Machine-learning estimates, not calculations

compound	space group	system	functional	result
InGaZnO4	P2/m	nearest-neighbor Mg_In–K_In pair, ordered mixed crystal	ML-HSE06 hybrid DFT	binding energy (positive if they attract) (between neutral defects) 0.9 eV
monoclinic ZrO2	-	nearest-neighbor Li_i–H_i pair	surrogate HSE06 hybrid DFT	binding energy (positive if they attract) (H_i(-1) + Li_i(+1) → H_i–Li_i(0)) 0.53 eV
wurtzite AlN	P6_3mc	nearest-neighbor Ta_Al–Hf_Al pair	ML-estimated HSE06 hybrid DFT	binding energy (positive if they attract) (Hf_Al(+1) + Ta_Al(0) → Hf_Al–Ta_Al(+1)) 0.71 eV
zinc-blende InP	F-43m	nearest-neighbor K_i–Ga_P pair	ML-estimated HSE06 hybrid DFT	binding energy (positive if they attract) (Ga_P(0) + K_i(+1) → Ga_P–K_i(+1)) 0.3 eV
zinc-blende SiGe	F-43m	B on Si's site next to Pd on Si's site, an ordered alloy	surrogate HSE06 hybrid DFT	binding energy (positive if they attract) (Fermi level at mid-gap) 0.05 eV
β-Ga2O3	-	nearest-neighbor Cu_i–La_Ga pair	surrogate HSE06 hybrid DFT	binding energy (positive if they attract) (Fermi level at the host's own trapped hole's level) -0.16 eV
alpha-quartz SiO2	-	nearest-neighbor Li_i–Cu_i pair	ML-HSE06 hybrid DFT	binding energy (positive if they attract) (Cu_i(-1) + Li_i(+1) → Cu_i–Li_i(0)) 1.95 eV
wurtzite ZnO	P63mc	Cl on O's site next to Si on Zn's site	ML-estimated HSE06 hybrid DFT	binding energy (positive if they attract) (Cl_O(+1) + Si_Zn(+2) → Cl_O–Si_Zn(+3)) -1.72 eV
2H-WSe2	-	nearest-neighbor Si_Se–N_Se pair	ML-predicted HSE06 hybrid DFT	binding energy (positive if they attract) (N_Se(0) + Si_Se(0) → N_Se–Si_Se(0)) 0.59 eV
wurtzite GaN	-	nearest-neighbor I_N–C_Ga pair	ML-HSE06 hybrid DFT	binding energy (positive if they attract) (C_Ga(+1) + I_N(0) + e⁻ → C_Ga–I_N(0)) 2.33 eV
bixbyite In2O3	Ia-3	Mn on In's site next to Ta on In's site	estimated HSE06 hybrid DFT	binding energy (positive if they attract) (between neutral defects) 0.23 eV
fluorite CaF2	-	nearest-neighbor Te_F–Se_F pair	estimated HSE06 hybrid DFT	binding energy (positive if they attract) (Se_F(+3) + Te_F(+4) → Se_F–Te_F(+7)) -0.59 eV
β-Si3N4	P6_3/m	nearest-neighbor C_i–Ge_Si pair	ML-estimated HSE06 hybrid DFT	binding energy (positive if they attract) (Ge_Si(0) + C_i(0) → Ge_Si–C_i(0)) 0.27 eV
ferroelectric orthorhombic HfO2	-	nearest-neighbor Te_O–C_O pair	ML-HSE06 hybrid DFT	binding energy (positive if they attract) (C_O(+4) + Te_O(0) → C_O–Te_O(+4)) 1.47 eV
4H-SiC	P6_3mc	nearest-neighbor In_Si–Hf_C pair	surrogate HSE06 hybrid DFT	binding energy (positive if they attract) (Hf_C(0) + In_Si(-1) → Hf_C–In_Si(-1)) 0.06 eV
zinc-blende ZnSe	F-43m	Ta on Zn's site next to a vacancy of Zn	estimated HSE06 hybrid DFT	binding energy (positive if they attract) (between neutral defects) 2.2 eV